Estimated by a model fitted to DFT

α-SnO (P4/nmm), As on Sn's site next to K on Sn's site
functional: surrogate HSE06 hybrid DFT
pair binding energy (energy cost of separating the pair) for Fermi energy at the conduction band edge: 0.32 eV

anatase titanium dioxide, chromium-beryllium pair ($\mathrm{Cr_{i}}$–$\mathrm{Be_{Ti}}$)
functional: surrogate HSE06 hybrid DFT
remark: shallow levels aren't counted
charge-state transition level (+1/0) referenced to the VBM: 2.63 eV